crystal  symmetry  functional  estimated direct gap E_g^dir [eV]
Sr2InTaO6  C2/m  ML-DFT-r2SCAN  4.8